Rough figures, taken from calculations and perturbed at random

approximate HSE06 gives an extra F atom between lattice sites paired with substitutional Nb on the Hf site at nearest-neighbour distance in monoclinic HfO2 (remark: Nb_Hf–F_i can rearrange into a lower defect) a (0/-1) level measured from the valence band maximum of 3.28 eV.

approximate HSE06 gives a single C interstitial next to B on the C sublattice in 4H-SiC a binding energy (positive if they attract) (B_C(-1) + C_i(0) → B_C–C_i(-1)) of 1.43 eV.

approximate HSE06 predicts that a complex of a Cd atom occupying a Ga site and Zn substituting for Ga in zinc-blende GaP (F-43m) has a binding energy at E_F = mid-gap of -0.32 eV.

approximate HSE06 gives the 1NN complex of an empty N lattice site with an extra H atom between lattice sites in 2H-AlN (remark: the atom fills the vacancy) a +2/0 ionization level above the VBM of 2.89 eV.

approximate HSE06 gives sulfur at a nitrogen site paired with sulfur in place of one nitrogen atom in wurtzite GaN a binding energy with the Fermi level at the conduction band's bottom of -0.26 eV.

approximate HSE06 gives a complex of N substituting for C and a vacancy left by a missing C atom at nearest-neighbour separation in diamond a (-1/-2) level measured from the valence band maximum of 5.09 eV.

approximate HSE06 predicts that Be on the Ga sublattice paired with N occupying one O site at nearest-neighbour distance in β-Ga2O3 (remark: Be_Ga–N_O(+2) has rearranged away from the named sites; the host may rearrange around Be_Ga–N_O(+2)) has a pair binding energy at total charge +2 of 1.54 eV.

approximate HSE06 gives the 1NN complex of a vacancy left by a missing Mg atom with N on the O sublattice in rock-salt MgO (remark: N_O–v_Mg(+5) may not be converged; N_O–v_Mg can rearrange into a lower defect; N_O(+4) may not be converged) a fixed-charge binding energy (q = +5) of 5.21 eV.

approximate HSE06 predicts that substitutional Sn on the Ga site as a nearest neighbour of the As monovacancy in zinc-blende GaAs (F-43m) (remark: Sn_Ga–v_As can rearrange into a lower defect; v_As can rearrange into a lower defect) has a binding energy for E_F pinned at mid-gap of 1.01 eV.

approximate HSE06 gives a complex of Ge at an Y site and a vacant O site in cubic Y2O3 (Ia-3) a neutral complex dissociation energy of 2.35 eV.

approximate r2SCAN gives Zr on interstitial sites, q = +2 in Si2N2O (Cmc21) (orthorhombic, unpaired electrons: 2) a migration enthalpy (along [0 0 1]) of 1.33 eV.

approximate r2SCAN gives the +1 state of Pd_int in wurtzite ZnO (unpaired electrons: 1) an activation energy for migration (within the (0 0 1) plane) of 0.52 eV.

approximate HSE06 predicts that Cl migration by the interstitial mechanism in SnO2 (P42/mnm) (rutile, charge +1) has a migration barrier (along [0 0 1]) of 0.88 eV.

approximate r2SCAN predicts that Ga_Ge bound to a nearest-neighbour Ge vacancy with charge -5 in rutile GeO2 (remark: The guest and the vacancy have formal charges of one sign, so they may repel, and be kept together only by the definition) has a rate-limiting migration barrier (along [1 -1 0]) of 2.91 eV.

approximate HSE06 predicts that Al on Zr's site next to Ta on Hf's site in HfZrO4 (Pc) (an ordered alloy) has a position of the +1/0 level above the VBM of 1 eV.

approximate HSE06 predicts that an extra, interstitial carbon atom beside a Sb_Si substitution in silicon has a transition level above valence band (+1/0) of 0.61 eV.